Learned estimates of DFT results for materials that may not exist

Calculations on Al$_3$Sc(111) on Mo$_2$N(001) (anti-anatase structure) with ML-r2SCAN+rVV10 (remark: this method failed a lab check) yield an interfacial cleavage energy of 2.92 J/m2. Calculations on Re(0001) on Al-ended Ti2AlN(0001) (211 MAX structure) with ML-r2SCAN+rVV10 (remark: this method failed a lab check) yield an interfacial cleavage energy of 4.34 J/m2. Calculations on Tl(0001) on BaSO4(001) (baryte structure) with ML-r2SCAN+rVV10 (remark: this method failed a lab check) yield an interfacial cleavage energy of 0.30 J/m2. With ML-r2SCAN+rVV10, we obtain for Cr(110) on TiSi(110) (FeB structure) (remark: this method failed a lab check) an interfacial cleavage energy of 3.51 J/m2. With ML-r2SCAN+rVV10, we obtain for Au(111) on ZrC(001) (rock salt structure) (remark: this method failed a lab check) an interfacial cleavage energy of 2.03 J/m2. Calculations on TiN(001) on KCl(001) (rock salt structure) with ML-r2SCAN+rVV10 (remark: this method failed a lab check) yield an interfacial cleavage energy of 0.30 J/m2. Calculations on CuAu(101) on ZrO2(001) (tetragonal zirconia structure) with ML-r2SCAN+rVV10 (remark: this method failed a lab check) yield an interfacial cleavage energy of 0.79 J/m2. With ML-r2SCAN+rVV10, we obtain for Bi(0001) on SiO$_2$(001) (α-cristobalite structure) (remark: this method failed a lab check) an interfacial cleavage energy of 0.75 J/m2. With ML-r2SCAN+rVV10, we obtain for Ni(001) on Mg-ended MgB2(0001) (aluminium diboride structure) (remark: this method failed a lab check) an interfacial cleavage energy of 3.73 J/m2. Calculations on Na(110) on Si-terminated La$_2$SiO$_5$(010) (X1 oxyorthosilicate structure) with ML-r2SCAN+rVV10 (remark: this method failed a lab check) yield an interfacial cleavage energy of 0.55 J/m2. Calculations on La(111) on ThO2(111) (fluorite structure) with ML-r2SCAN+rVV10 (remark: this method failed a lab check) yield an interfacial cleavage energy of 1.14 J/m2. Calculations on Sb(0001) on Pt$_2$Si(100) (ThH2 structure) with ML-r2SCAN+rVV10 (remark: this method failed a lab check) yield an interfacial cleavage energy of 1.32 J/m2.